Task: estimate the ML model of a learned potential result for non-crystalline AlYSiSrOx (Al:Y:Si:Sr = 32:27:24:17).
Answer: density 3.73 g/cm³

Q: What does ML-r2SCAN+U give for Al2CrTi2O8 (Pc) (at a temperature of 300 K)?
A: The isotopically pure lattice thermal conductivity is 8.9 W/(m K).

Q: What does ML-r2SCAN+rVV10 give for Fm-3m Cs2PtCl6(100) on F-43m InP(111)A, fit 2 (remark: this method failed a lab check)?
A: The work of separation is 0.21 J/m².

Task: estimate the ML-HSE06 result for Sb on Sn's site in Cu2CdSnSe2S2 (C2) (remark: further charges may be stable).
Answer: transition level above valence band (+1/0) 0.66 eV

Task: estimate the ML-r2SCAN+U result for Na2Cu3O4 (C2/m).
Answer: predicted band gap 1.17 eV

Q: What does ML-r2SCAN+rVV10 give for NiSi2(110)/monolayer PdSe2?
A: The unrelaxed work of separation is 1.46 J/m².

Task: estimate the ML-r2SCAN result for Sr3Y2Sb4 (P21/c).
Answer: predicted band gap 0.51 eV

Q: What does ML-r2SCAN+rVV10 give for non-crystalline silicon boron aluminum oxide (B/(Si+B+Al) = 0.09, Al/(Si+B+Al) = 0.04) (remark: a learned potential made the glass)?
A: The Young's modulus is 62 GPa.